Predictions of a model fitted to DFT for real and hypothetical materials (not first-principles results).

Task: estimate the ML-DFT (r2SCAN) result for Ni3Bi (Pm-3m).
Answer: room-temperature resistivity 25.7 micro-ohm cm

Q: What does ML-HSE06 on a learned potential's paths give for Ca migration by the interstitial mechanism in Ca3GeO (Imma) (charge: 2, path: the easiest)?
A: The migration barrier is 0.21 eV.

Task: estimate the ML-r2SCAN+U result for NaMnAsO4 (Pnma) (remark: without LO-TO splitting).
Answer: highest phonon wavenumber at q = 0 (without LO–TO splitting) 868 cm⁻¹

Task: estimate the ML-DFT (r2SCAN) result for Au3Be/amorphous Al2O3, interfacial oxygen 4.5 nm⁻² (remark: a learned potential made the glass; this method failed a lab check).
Answer: WF_eff 5.43 eV

Task: estimate the ML-r2SCAN+U result for InCrWO6 (P-31c).
Answer: hole effective mass mp* 6.4 mₑ

Q: What does ML-DFT (r2SCAN) give for Si36Hf35Se29 glass (remark: a learned potential made the glass)?
A: The static dielectric constant is 17.0.

Q: What does ML-r2SCAN+rVV10 give for an In5As3S3(010) slab (Pna2_1)?
A: The ionization energy is 5.80 eV.

Q: What does ML-r2SCAN on a learned potential's paths give for O vacancy diffusion in Al3InB4O12 (P1) (ion charge: -2, path: the easiest)?
A: The migration barrier is 1.46 eV.

Task: estimate the ML-r2SCAN+rVV10 with HSE06 band edges result for the Bi2GeTe4(0001)/SrCaSi(100) interface.
Answer: valence band discontinuity ΔEv (positive if higher in the film) -0.63 eV

Task: estimate the ML-DFT (r2SCAN) result for MgMn6O12 (Cc) (remark: without LO-TO splitting).
Answer: highest phonon wavenumber at q = 0 (without LO–TO splitting) 729 cm⁻¹

Task: estimate the ML-DFT (r2SCAN) result for a Fe3Pt/α-Ga2O3(0001) Schottky contact.
Answer: interfacial energy per unit area (γ_int) 2.14 J/m2

Q: What does ML-r2SCAN+rVV10 with HSE06 band edges give for Rh(001)/BeAl2O4(100) (olivine structure)?
A: The Schottky barrier height for electrons is 5.41 eV.

Task: estimate the ML-r2SCAN with HSE06's shift result for HfO2-La2O3-Nb2O5-TiO2 glass (13.1 mol% La2O3, 11.9 mol% Nb2O5 and 11.2 mol% TiO2, balance HfO2) (remark: a learned potential made the glass; this method failed a lab check).
Answer: estimated optical band gap (Tauc) 4.45 eV

Q: What does ML-r2SCAN+rVV10 give for a BaZn3Ge2(11-21) slab (P6/mmm)?
A: The workfunction is 3.51 eV.

Task: estimate the ML-r2SCAN+rVV10 result for C9H7ClTaN3O2 (P-1).
Answer: estimated Eg 2.23 eV

Task: estimate the ML-DFT (r2SCAN) result for Te54P24As13Ge9 glass (remark: a learned potential made the glass).
Answer: static dielectric constant 25.1

Q: What does ML-r2SCAN+rVV10 with HSE06 band edges give for Mo-site Co in MoS2 (R3m) (optimal growth conditions for forming the defect) (remark: further charges may be stable)?
A: The defect formation energy at mid-gap is 2.48 eV.

Q: What does ML-hybrid DFT (HSE06) give for a K2PbIn2O6(010) slab (Cmcm) (from the bulk band edges)?
A: The ionization energy is 4.01 eV.

Q: What does ML-DFT (r2SCAN) give for W3Co on amorphous ZrO2 (remark: a learned potential made the glass)?
A: The unrelaxed Wad is 3.15 J/m2.

Task: estimate the ML-r2SCAN with HSE06 band edges result for In on Cd's site in Na6CdCl8 (Fm-3m) (remark: further charges may be stable).
Answer: charge-state transition level (+1/0) referenced to the VBM 3.79 eV

Task: estimate the ML-DFT (r2SCAN) result for Cu2Pt8Zn (C2/m).
Answer: ħω_p 3.26 eV

Q: What does ML-DFT (r2SCAN) give for BiSb7O19 (Pc) (temperature: 300)?
A: The direction-averaged phonon thermal conductivity of the isotopically pure crystal at 300 K from the Boltzmann transport equation with r2SCAN is 4.4 W/m-K.

Q: What does ML-r2SCAN on a learned potential's paths give for Co hopping between interstitial positions in CoNiRhPt (I-4m2) (path: the easiest)?
A: The migration barrier is 0.54 eV.

Task: estimate the ML-HSE06 with spin–orbit coupling result for the GaAs–In0.0625Ga0.9375As0.3125Sb0.6875 heterointerface grown on InAs(001) (remark: this method failed a lab check).
Answer: valence band discontinuity ΔEv (positive if higher in the first layer) -0.17 eV

Task: estimate the ML-DD-RSH-CAM result for In-site Mg in InGa3N4 (Cm) (remark: further charges may be stable).
Answer: charge-state transition level (0/−1) referenced to the VBM 0.36 eV

Q: What does ML-r2SCAN+rVV10 give for IrC3O3Br2 (P422)?
A: The average electron effective mass is 9.8 mₑ.

Task: estimate the ML-r2SCAN on a learned potential's paths result for H migration by the interstitial mechanism in C7H14BrNO (P-1) (charge: 2, path: the easiest).
Answer: migration barrier 0.32 eV

Q: What does ML-r2SCAN with HSE06's shift give for W0.89Ca0.06B0.05OxNy glass (N/(N+O) = 0.18) (remark: a learned potential made the glass; this method failed a lab check)?
A: The estimated optical band gap (Tauc) is 3.50 eV.

Task: estimate the ML-r2SCANh result for Sc24Si5CO48 (P2/m).
Answer: estimated Eg 4.94 eV

Task: estimate the ML-DFT (r2SCAN) result for a La3Y3Mg2Ni2(21-30) slab (P6_3/mmc).
Answer: specific surface energy 0.95 J/m2

Task: estimate the ML-r2SCAN+rVV10 result for BiCrBr6 (C2).
Answer: bulk modulus B0 15.4 GPa

Q: What does ML-r2SCAN+rVV10 give for a K3PS4(011) slab (Pnma) (from the bulk band edges)?
A: The ionization energy is 4.58 eV.